AlCLa2Y [P4/mmm, #123], neutral vacant La site, in the lanthanum-rich limit by ML-r2SCAN => formation energy E_f 2.89 eV
BaAu3Si2 [C2/m] by ML-r2SCAN => bulk elastic modulus 78 GPa
amorphous (SiO2)0.546(BaO)0.361(Al2O3)0.093 by ML-r2SCAN+rVV10 (remark: a learned potential made the glass) => tensile modulus 58 GPa
amorphous Hf83Al9Ti8 oxide by ML-r2SCAN+rVV10 (remark: a learned potential made the glass) => dens. 8.69 g/cm3
amorphous SiO2–TiO2 (96 mol% SiO2, 4 mol% TiO2) by ML-r2SCAN (remark: a learned potential made the glass) => dielectric constant κ (static) 3.88
Sc3Si5/InGaP2(110) metal-semiconductor junction by ML-r2SCAN => interfacial energy σ 0.05 J/m^2
AgAlBaO6W (0 0 1) [P-1, #2] by ML-r2SCAN => ionization potential 4.89 eV
GaIr2NbSr [I-4m2, #119] by ML-r2SCAN => plasma frequency 3.29 eV
BiEu2S4 (1 0 1) [Pnma, #62] by ML-r2SCAN => E_surf 0.50 J/m^2
amorphous In35Hf19Sb7Se39 (at.%) by ML-r2SCAN+rVV10 (remark: a learned potential made the glass) => formation energy per atom -0.65 eV/atom
NY [Fm-3m, #225], O atom occupying a N lattice site by ML-HSE06 (remark: further charges may be stable) => donor level (+/0) above E_v 1.07 eV
CPdV3 (0 2 1) [C2/m, #12] by ML-r2SCAN => E_vac − E_F 4.09 eV